Estimated by a model fitted to DFT

Crystal & Symmetry & System & Method & Result \\
\hline
diamond cubic Si & Fd-3m & Ag on Si's site next to interstitial Cl & estimated HSE06 & binding energy (positive if they attract) (Ag_Si(0) + Cl_i(+1) → Ag_Si–Cl_i(+1)) 0.87 eV \\
wurtzite AlN & P63mc & B on Al's site next to Nb on Al's site & surrogate HSE06 & binding energy (positive if they attract) (Fermi level at the valence band's top) -0.24 eV \\
alpha-quartz GeO2 & P3121 & S on O's site next to interstitial H & ML-HSE06 & binding energy (positive if they attract) (Fermi level at the host's own trapped hole's level) -1.04 eV \\
wurtzite GaN & P63mc & Se on N's site next to interstitial Cu & ML-predicted HSE06 & binding energy (positive if they attract) (between neutral defects) 0.95 eV \\
m-hafnium oxide & - & indium–nitrogen defect pair (In_Hf–Nᵢ) & ML-predicted HSE06 & binding energy (positive if they attract) (In_Hf(-1) + N_i(-3) → In_Hf–N_i(-4)) -0.42 eV \\
α-quartz SiO2 & P3221 & Zr on Si's site next to interstitial Si & surrogate HSE06 & binding energy (positive if they attract) (between neutral defects) 0.98 eV \\
4H-silicon carbide & P6₃mc, #186 & pair made of vanadium incorporated on the silicon sublattice and interstitial nickel & surrogate HSE06 & binding energy (positive if they attract) (Fermi level at the valence band's top) -0.03 eV \\
α-alumina & R3̄c, #167 & tungsten–hydrogen defect pair (W_Al–Hᵢ) & surrogate HSE06 & binding energy (positive if they attract) (W_Al(+2) + H_i(+1) → W_Al–H_i(+3)) -0.75 eV \\
boron nitride (BN) & F4̄3m, #216 & gallium–yttrium defect pair (Ga_B–Y_B) & ML-HSE06 & binding energy (positive if they attract) (Ga_B(0) + Y_B(0) → Ga_B–Y_B(0)) -0.17 eV \\
InGaZnO4 & P2/m & Be on In's site next to a vacancy of In, an ordered alloy & ML-predicted HSE06 & binding energy (positive if they attract) (Be_In(-1) + v_In(-1) → Be_In–v_In(-2)) 0.42 eV \\
monoclinic zirconia & P2₁/c, #14 & antimony–scandium defect pair (Sb_Zr–Sc_Zr) & estimated HSE06 & binding energy (positive if they attract) (Fermi level at mid-gap) 0.28 eV \\
rutile TiO2 & P42/mnm & Li on Ti's site next to interstitial vanadium (V, which isn't a vacancy) & estimated HSE06 & binding energy (positive if they attract) (Fermi level at mid-gap) 1.12 eV \\